{"compound": "tetragonal Zr₅V₁₄Co₂C₂", "space_group": "No. 139", "method": "ML-r2SCAN", "√⟨v_F²⟩ [×10⁵ m/s]": 1.8}
{"compound": "orthorhombic Ca₂LaNbN₄", "space_group": "No. 31", "system": "at 300 K", "method": "ML-r2SCAN", "90% quantile of the κ_L-weighted phonon frequency distribution [1/cm]": 150}